# Predictions of a model fitted to DFT for possibly hypothetical materials

## Hg3Pb3Bi4 (P4/m)
ML-r2SCAN meta-GGA results
bulk modulus: 35.4 GPa

## VMo3Cr4 (Pmmm)
ML-r2SCAN meta-GGA results
bulk modulus: 202 GPa

## hexagonal Ag2GaSr (P63/mmc, hexagonal)
ML-r2SCAN meta-GGA results
bulk modulus: 48.3 GPa

## cubic Co6PdRhSn6Tc4 (Pn-3m, cubic)
ML-r2SCAN meta-GGA results
bulk modulus: 175 GPa

## monoclinic SeTe2Zr (P21/m, monoclinic)
ML-r2SCAN meta-GGA results
bulk modulus: 23.7 GPa

## trigonal Cs2Hf2O9Ti2 (P-3c1, trigonal)
ML-r2SCAN meta-GGA results
bulk modulus: 58 GPa

## monoclinic C6H6Br3N (P21/m, monoclinic)
ML-r2SCAN meta-GGA results
bulk modulus: 10.0 GPa

## orthorhombic As4CuLi3Mn2S6 (Cmmm, orthorhombic)
ML-r2SCAN meta-GGA results
bulk modulus: 49.6 GPa

## monoclinic Au4Mg2Zn3 (C2/m, monoclinic)
ML-r2SCAN meta-GGA results
bulk modulus: 105 GPa

## orthorhombic Ag10Ca12CuPd (Aea2, orthorhombic)
ML-r2SCAN meta-GGA results
bulk modulus: 39.4 GPa

## HfCrRuMg (Pmc21)
ML-r2SCAN meta-GGA results
bulk modulus: 115 GPa

## monoclinic CoO5RuSr (P21/c, monoclinic)
ML-r2SCAN meta-GGA results
bulk modulus: 111 GPa

## Ta18VSi5GeB18 (P4/nmm)
ML-r2SCAN meta-GGA results
bulk modulus: 272 GPa

## TbNi2Sb2 (P4/nmm)
ML-r2SCAN+rVV10 results
bulk modulus: 115 GPa

## monoclinic Co15Nb6Pd9Rh6W4 (C2, monoclinic)
ML-r2SCAN meta-GGA results
bulk modulus: 229 GPa

## orthorhombic C4K3N4RbS4 (Pma2, orthorhombic)
ML-r2SCAN+rVV10 results
bulk modulus: 17.1 GPa

## Ge2Se3 (P-1)
ML-r2SCAN+rVV10 results
bulk modulus: 14.5 GPa

## Ga6O5F8 (Cm)
ML-r2SCAN+rVV10 results
bulk modulus: 114 GPa

## trigonal Ag2As5Au2La8MnTe2 (P-3m1, trigonal)
ML-r2SCAN+rVV10 results
bulk modulus: 70 GPa

## triclinic LuO6Sc3 (P1, triclinic)
ML-r2SCAN meta-GGA results
bulk modulus: 178 GPa

## tetragonal KO4Rb2Tc (I-4, tetragonal)
ML-r2SCAN+U results
bulk modulus: 34.1 GPa

## Li4Sc5Zr10Al20 (C2/m)
ML-DFT (PBEsol) results
bulk modulus: 93 GPa

## tetragonal Au7Bi4HfLu20 (I4/mcm, tetragonal)
ML-r2SCAN meta-GGA results
bulk modulus: 72 GPa

## hexagonal C2PSnTi4 (P-6m2, hexagonal)
ML-r2SCAN meta-GGA results
bulk modulus: 164 GPa

## Ce2Ni5Zn2 (R-3m)
ML-r2SCAN meta-GGA results
bulk modulus: 121 GPa

## orthorhombic AgBiZr6 (Fmmm, orthorhombic)
ML-r2SCAN meta-GGA results
bulk modulus: 99 GPa

## orthorhombic Be2MgSe3 (Cmc21, orthorhombic)
ML-r2SCAN meta-GGA results
bulk modulus: 67 GPa

## cubic Bi12NbO20 (I23, cubic)
ML-DFT (PBEsol) results
bulk modulus: 58 GPa

## Y6Ti3In3Cu2Sn4 (R-3m)
ML-r2SCAN meta-GGA results
bulk modulus: 77 GPa

## tetragonal B2Co7Cu4Ge2Nb4 (P4/nmm, tetragonal)
ML-r2SCAN meta-GGA results
bulk modulus: 211 GPa

## rhombohedral GeIInSe2 (R3m, rhombohedral)
ML-r2SCAN+D4 results
bulk modulus: 25.9 GPa

## hexagonal MnNi6Y2 (P6/mmm, hexagonal)
ML-r2SCAN meta-GGA results
bulk modulus: 131 GPa